Compound, Symmetry, System, Functional, Remark, Result
RbTa4N7, "Pnma, no. 62", -, ML-DFT (r2SCAN), -, mean vibrational frequency 374 cm⁻¹
La9Ag3Sb4Pt6Rh, P3m1, -, ML-DFT (r2SCAN), -, interband contribution to ε_2 at 1.5 eV 19.6
Ra2Ca4Nb3As3O9, "Cmcm, no. 63", -, ML-r2SCAN shifted to the HSE06 gap, -, α_direct at λ = 589 nm 9.2 per μm
CaCd3Si4O12, "R3, no. 146", -, "ML-HSE06, on the structure from r2SCAN+U, of the electrons alone, at long wavelengths", -, n_max − n_min 0.019
NaAg2SbBr6, "R-3, no. 148", -, ML-r2SCAN+rVV10 shifted to the HSE06 gap, -, refractive index n (λ = 589 nm) 2.30
CsNaHfBr6, "P-31c, no. 163", -, ML-r2SCAN+SOC, -, α (VB spin splitting) 0.0000 eV Å
AlNbO4, "C2/m, no. 12", "Al on the Nb site (AlNb), in the growth that favours it most", ML-r2SCAN with HSE06 band edges, further charges may be stable, E_form at the VBM (q = +1) 1.62 eV
C20H23Br3O6Pb2, P1, -, ML-r2SCAN+rVV10 shifted to the HSE06 gap, -, ideal solar cell efficiency for a 0.5 μm thick absorber with direct absorption only 0.0 %
Ca2ZnO3, "P-3m1, no. 164", -, ML-r2SCAN+U shifted to the HSE06 gap, -, refractive index n in the crystallographic c direction at λ = 589 nm 1.94
TlP3O8, "P21/m, no. 11", at 300 K, ML-DFT (r2SCAN), -, volumetric specific heat at constant volume 1.76 MJ/(m³ K)
GaVAs2O7, "C2, no. 5", -, ML-r2SCAN+U, -, energy separation to the next valence band of the same spin 0.119 eV
LiNi2(SeO3)2(OH), P21/c, -, ML-r2SCAN shifted to the HSE06 gap, -, threshold energy for direct absorption of 10 per micrometer 5.50 eV